Estimates, from a fitted model

# ML-estimated band gap [eV]; ML-estimated rigidity modulus [GPa]; ML-estimated highest phonon frequency [cm⁻¹]; ML-estimated volume per atom [Å³]
AlGe: 0.75 39.6 330 20.3
AlBiWS$_6$: 1.5 18.4 520 22.9
Ba$_2$Al$_{3.7}$Ga$_{0.3}$H$_2$O$_9$: 5.7 45.9 1900 12.40
Sr$_3$In$_2$(PO$_4$)$_4$: 4.4 41.2 1200 12.93
NbSe$_4$Pb: 1.0 16.4 290 25.5
Ni$_2$ScNO$_6$: 2.8 69 1100 10.00
Sr2MgAl2O6: 6.7 67 810 12.39
SnH$_5$CI$_{2.54}$Cl$_{0.46}$N$_2$: 1.8 5.5 2900 20.1
Ta$_{0.2}$Ti$_{0.8}$S$_2$: 0.46 29.5 390 19.18
Rb$_3$TaS$_4$: 3.3 7.3 430 32.4
NdMgPO: 2.2 58 450 18.32
LiMgPSe$_4$: 2.4 15.1 460 23.8
RbNWO6: 3.6 16.9 1500 14.96
AgBiTeS: 0.31 16.0 230 25.9
Dy2Mg6Pd3Mo2O19: 1.9 65 780 11.31
Be$_4$CdInGaS$_8$: 3.3 34.5 600 18.27